Please note that all values here are machine-learned estimates of the indicated method's results, not actual calculations or measurements. Some random noise has been added.

The ML-estimated r²SCAN result for the interfacial segregation energy of B on a host lattice site at the Si (111) face beneath a layer of Cr (remark: an idealized interface) is -0.3 eV.
ML-estimated r²SCAN puts the best-site segregation energy for Ni at an interstitial site placed at the TiB2 (AlB2 type)-on-Si (111) interface (remark: an idealized interface) at -1.6 eV.
Entry for one Na atom in an interstitial position at the Si (110) face beneath a layer of YZn3 (remark: an idealized interface): ML-estimated r²SCAN interfacial segregation energy = -0.99 eV.
Within ML-estimated r²SCAN, the bulk-to-interface transfer energy (dopant energy at the best interface site minus that in the semiconductor) for substitutional Mg at an interface site in the a-Sc2O3/Si3Ge (001) stack (remark: an idealized interface; a learned potential made the glass) comes to -1.6 eV.
Note on an interstitial Pd atom located at the Si (001)/a-Y0.8Al0.2O1.5 boundary (remark: an idealized interface; a learned potential made the glass): best-site segregation energy (interface minus semiconductor interior) with ML-estimated r²SCAN is -0.9 eV.
Checked the ML-estimated r²SCAN bulk-to-interface segregation energy for the N_Si substitutional defect at the interface of YRh2 (relaxed from COD 1537870) on Si (001) (remark: an idealized interface) and got -2.9 eV.
The ML-estimated r²SCAN result for the interface segregation energy (referenced to the dopant inside the semiconductor, negative if the best interface site attracts it) of one Zn atom in an interstitial position at the interface between CaSi (CrB type) and Ge (001) (remark: an idealized interface) is -2.5 eV.
Density functional theory with ML-estimated r²SCAN puts the energy of segregation (dopant at the optimal interface site minus dopant in the semiconductor) for an interstitial Pt atom at the boundary between Si (111) and a film of VCoSi (remark: an idealized interface) at -2.2 eV.
The ML-estimated r²SCAN value of the segregation energy (energy change on moving the dopant from inside the semiconductor to its most stable interface site) for TaNi2 on SiGe (001) with interstitial Nb at the interface (remark: an idealized interface) is -2.3 eV.
In the case of Be at a site normally held by Si in the interfacial region of Gd/SiGe (001) (remark: an idealized interface), the minimum segregation energy (interface minus semiconductor interior, at the most favourable site) from ML-estimated r²SCAN is about -0.97 eV.
The entry for Ga occupying one Si site sitting between the Ta (bcc) film and the Si (110) surface (remark: an idealized interface) records the ML-estimated r²SCAN interfacial dopant segregation energy as about -1.0 eV.
Our ML-estimated r²SCAN estimate of the segregation energy for a single N interstitial at the interface that Si (001) forms with a-HfTiO4 (remark: an idealized interface; a learned potential made the glass) is about -1.4 eV.
ML-estimated r²SCAN | Zn occupying one Si site located at the Si (001)/Ti boundary (remark: an idealized interface) | segregation energy per dopant atom | about -2.2 eV
What does ML-estimated r²SCAN give for the solute segregation energy (energy with the dopant at its preferred interface site less that with it in the semiconductor) of Co at an interstitial site at the junction of a-Ho2Si2O7 and Si (001) (remark: an idealized interface; a learned potential made the glass)? -0.2 eV.
